Surrogate-model predictions

With ML-estimated r2SCAN+rVV10, we obtain for the hexagonal ZnS(10-10) [4H polytype]/monoclinic YTaO₄(001) interface an interface separation energy of 0.59 J/m². Calculations on Fm-3m YH2(110) on P6/mmm NbB2(0001) with ML-estimated r2SCAN+rVV10 yield an interface separation energy of 2.44 J/m². With ML-estimated r2SCAN+rVV10, we obtain for the fcc Au(111)/orthorhombic IrGe(001) interface an interface separation energy of 2.19 J/m². Calculations on Pnma PdSi(101) on R-3m RbNdO2(10-14) with ML-estimated r2SCAN+rVV10 (remark: this method failed a lab check: work of separation) yield an interface separation energy of 0.9 J/m².